These calculated values have been blurred a little, so none is exact

Calculations on the (In_Ga–Fᵢ) defect complex in wurtzite gallium(III) nitride (P6₃mc, #186) with approximate HSE06 (remark: In_Ga–F_i can rearrange into a lower defect; F_i can rearrange into a lower defect) yield a binding energy (positive if they attract) (In_Ga(0) + F_i(-1) → In_Ga–F_i(-1)) of 0.09 eV. Calculations on Y on Zr's site next to Y on Zr's site in HfZrO4 (Pc) (an ordered alloy) with approximate HSE06 yield a binding energy (positive if they attract) (Y_Zr(0) + Y_Zr(0) → Y_Zr–Y_Zr(0)) of 0.66 eV. Calculations on P on Si's site next to P on Si's site in beta-Si3N4 (P63/m) with approximate HSE06 (remark: some electrons of P_Si–P_Si(-4) may be the host's own; P_Si–P_Si(-4) may not be converged; P_Si–P_Si(-6) may not be converged; some electrons of P_Si–P_Si(-6) may be the host's own) yield a transition level above valence band (-4/-6) of 5.66 eV. Calculations on the (Al_Sc–N_O) defect complex in bixbyite scandia with approximate HSE06 (remark: the host may rearrange around Al_Sc–N_O(+3)) yield a transition level above valence band (+4/+3) of 2.05 eV. With approximate HSE06, we obtain for the (Hf_La–Sr_La) defect complex in hexagonal lanthana (remark: the host may rearrange around Sr_La(+1)) a binding energy (positive if they attract) (Fermi level at the host's own trapped hole's level) of 0.32 eV. Calculations on Ge on Si's site next to interstitial O in α-quartz SiO2 (P3221) with approximate HSE06 yield a binding energy (positive if they attract) (Ge_Si(0) + O_i(0) → Ge_Si–O_i(0)) of -0.29 eV. Calculations on the (V_Ge–V_O) defect complex in alpha-quartz germania with approximate HSE06 (remark: the host may rearrange around v_Ge–v_O(0); v_Ge–v_O(0) may not be converged; v_Ge–v_O can rearrange into a lower defect; v_Ge can rearrange into a lower defect) yield a binding energy (positive if they attract) (between neutral defects) of 3.55 eV. Calculations on F on O's site next to a vacancy of Al in rhombohedral LaAlO3 (R-3c) with approximate HSE06 (remark: the host may rearrange around F_O–v_Al(0)) yield a binding energy (positive if they attract) (between neutral defects) of 5.42 eV. Calculations on the (Ga_Zn–S_O) defect complex in wurtzite zinc(II) oxide with approximate HSE06 yield a binding energy (positive if they attract) (Ga_Zn(+1) + S_O(0) → Ga_Zn–S_O(+1)) of 0.2 eV. Calculations on Mg on Hf's site next to Si on Hf's site in HfO2 (Pca21) with approximate HSE06 (remark: some electrons of Mg_Hf–Si_Hf(-4) may be the host's own; Mg_Hf–Si_Hf(-4) may not be converged) yield a binding energy (positive if they attract) (Fermi level at the conduction band's bottom) of 0.02 eV. Calculations on the (B_C–B_C) defect complex in diamond (carbon) with approximate HSE06 yield a transition level above valence band (-1/-2) of 2.54 eV. Calculations on the (Al_B–Si_B) defect complex in h-boron nitride (P6₃/mmc, #194) with approximate HSE06 yield a binding energy (positive if they attract) (Al_B(0) + Si_B(-1) → Al_B–Si_B(-1)) of 1.11 eV. Calculations on N migration by the interstitial mechanism in Al2O3 (R-3c) (corundum, charge -3) with approximate r²SCAN yield a migration barrier (in all three dimensions) of 2.88 eV. With approximate HSE06, we obtain for the (Be_Al–Ca_Al) defect complex in wurtzite aluminum nitride (P6₃mc, #186) a binding energy (positive if they attract) (Be_Al(-1) + Ca_Al(-1) → Be_Al–Ca_Al(-2)) of -0.31 eV. Calculations on V_Ga in ZB gallium(III) arsenide with approximate HSE06 (remark: v_Ga can rearrange into a lower defect) yield a transition level above valence band (-1/-2) of 0.49 eV. Calculations on Beᵢ diffusion in orthorhombic yttrium trifluoride (+2 charge state) with approximate r²SCAN yield a migration barrier (along [0 1 0]) of 0.97 eV. With approximate HSE06, we obtain for Al on Si's site next to a vacancy of O in Si2N2O (Cmc21) (remark: at or just beyond a band edge in HSE06) a transition level below conduction band (-1/-2) of -0.24 eV. With approximate r²SCAN, we obtain for V_Al-mediated Mg_Al diffusion in fcc aluminum a migration barrier (in all three dimensions) of 1 eV. Calculations on Ta on W's site next to interstitial H in 2H-WS2 (P63/mmc) with approximate HSE06 yield a binding energy (positive if they attract) (between neutral defects) of 1.57 eV. With approximate HSE06, we obtain for V_In in cubic indium(III) phosphide (F4̄3m, #216) (remark: v_In can rearrange into a lower defect) a transition level below conduction band (-1/-2) of 1.01 eV. Calculations on the (C_O–Fᵢ) defect complex in bixbyite indium(III) oxide with approximate HSE06 (remark: C_O–F_i(+2) can rearrange into a lower defect; F_i can rearrange into a lower defect) yield a binding energy (positive if they attract) (between neutral defects) of 2.74 eV. With approximate HSE06, we obtain for P on C's site next to P on Si's site in 4H-SiC (P63mc) a binding energy (positive if they attract) (between neutral defects) of 1.03 eV. With approximate HSE06, we obtain for the (Si_Y–V_Y) defect complex in cubic yttria (remark: Si_Y–v_Y(+2) can rearrange into a lower defect; the host may rearrange around Si_Y–v_Y(+2); a lower state of Si_Y–v_Y(+2) may be missing; the host may rearrange around v_Y(+2); a lower state of v_Y(+2) may be missing) a binding energy (positive if they attract) (Fermi level at the host's own trapped hole's level) of 0.24 eV. Calculations on the (Fᵢ–Fᵢ) defect complex in IGZO (P2/m, #10) (modeled as an ordered alloy) with approximate HSE06 yield a transition level above valence band (0/-2) of 2.36 eV.